Neural-network predictions for real and hypothetical materials

compound & symmetry & theory & smallest principal plasma frequency [eV] \\
\hline
GaNi₂La₂C & Immm, orthorhombic & ML-r2SCAN meta-GGA & 2.29 \\
AuNi₃Fe & C2/c, monoclinic & ML-r2SCAN meta-GGA & 5.09 \\
Au₆YCo & C2/m, monoclinic & ML-r2SCAN meta-GGA & 3.80 \\
CoPdSb6 & C2/m & ML-r2SCAN meta-GGA & 2.31 \\
Pd₈SiP₂ & C2/m, monoclinic & ML-r2SCAN meta-GGA & 3.48 \\
Pt₆MoTa & Pmm2, orthorhombic & ML-r2SCAN meta-GGA & 2.24 \\
InTa₅B₂ & I4/mcm, tetragonal & ML-r2SCAN meta-GGA & 2.75 \\
TaNi6Ge18Bi9 & Cmcm & ML-r2SCAN meta-GGA & 1.74 \\
Al₃Ga₃Sn₄Ge₃Ru₂Au₃ & Pm, monoclinic & ML-r2SCAN meta-GGA & 2.18 \\
CaMn3Al9 & C2/m & ML-r2SCAN meta-GGA & 2.37 \\
Ba6Sr2Sc9Zn3Ga4 & Pmm2 & ML-r2SCAN meta-GGA & 0.53 \\
TaAlZn2Co2Ni2 & I-4m2 & ML-r2SCAN meta-GGA & 2.66 \\
Pd₈In₂Se & P4/mmm, tetragonal & ML-r2SCAN meta-GGA & 2.65 \\
W₂Mo₃AlZr & Amm2, orthorhombic & ML-r2SCAN meta-GGA & 3.07 \\
BeZn₃ & Cmcm, orthorhombic & ML-r2SCAN meta-GGA & 6.78 \\
Ni₂Hf₂P₃ & C2/m, monoclinic & ML-r2SCAN meta-GGA & 2.32 \\